Surrogate-model predictions

When interstitial iron diffusion in In2O3 [Ia-3] (bixbyite, charge 0) is calculated with ML-r2SCAN, the kinetic barrier to long-range diffusion is 0.85 eV.

We ran ML-estimated r2SCAN on In atom at an interstitial site in the +1 charge state in rutile GeO2 and found that its migration barrier is 0.74 eV.

We ran estimated HSE06 on the first-neighbour pair formed by the Ga vacancy and a single La atom replacing In in InGaZnO4 [P2/m] (an ordered alloy) and found that its binding energy (positive if they attract) (La_In(+1) + v_Ga(0) → La_In–v_Ga(+1)) is 1.14 eV.

When a complex of Sn substituting for Ga and a N interstitial in monoclinic Ga2O3 is calculated with ML-HSE06, the binding energy of the complex formed via Sn_Ga(+1) + N_i(+1) → Sn_Ga–N_i(+2) is -0.51 eV.

We ran ML-predicted HSE06 on the Ti-on-Si substitution with the Mg_Si substitutional defect as its nearest neighbour in hafnon, HfSiO4 and found that its binding energy for Mg_Si(-2) + Ti_Si(-1) → Mg_Si–Ti_Si(-3) is -0.67 eV.

We ran estimated HSE06 on an interstitial Mn atom next to the S-on-O substitution in θ-Al2O3 [C2/m] (remark: shallow levels aren't counted) and found that its transition level above valence band (0/-1) is 6.25 eV.

We ran estimated HSE06 on the first-neighbour pair formed by the Sn-on-B substitution and the Na_i defect in cubic BN (remark: shallow levels aren't counted) and found that its position of the 0/-1 level above the VBM is 5.58 eV.

When the first-neighbour pair formed by Li at an interstitial site and the V_O defect in polar orthorhombic HfO2 is calculated with ML-estimated HSE06 (remark: shallow levels aren't counted), the -1/-3 thermodynamic level below the CBM is 0.3 eV.